Surrogate-model predictions

[estimated HSE06] HfO2 (hafnium(IV) oxide) in Pca2_1, complex of a substitutional Lu impurity at the Hf site and a substitutional Sc impurity at the Hf site (Lu_Hf–Sc_Hf) (remark: shallow levels aren't counted): transition level (0/2-) above E_v = 1.13 eV
[ML-estimated HSE06] monoclinic ZrO2 in P21/c, Te on O's site next to W on Zr's site (remark: shallow levels aren't counted): double acceptor level (1-/2-) above E_v = 4.94 eV